{"compound": "Mn3SrO6", "space_group": "No. 12", "method": "ML-r2SCAN+U", "crystallographic density D_x [g/cm3]": 4.5}